Machine-learning estimates, not calculations

cuprite Cu₂O, Beᵢ-V_{O} associate by ML-HSE06 → binding energy (positive if they attract) (v_O(0) + Be_i(+2) → v_O–Be_i(+2)) 0.64 eV
3C-SiC in F-43m, interstitial Mn next to interstitial O by surrogate HSE06 → binding energy (positive if they attract) (Mn_i(+2) + O_i(0) → Mn_i–O_i(+2)) 1.11 eV
β-Si₃N₄, Mg_{Si}-Ca_{Si} associate by estimated HSE06 (remark: shallow levels aren't counted) → transition level above valence band (-2/-3) 2.44 eV
corundum Al₂O₃, migration of the Ge interstitial, doubly negative by ML-predicted r²SCAN → migration barrier 1.79 eV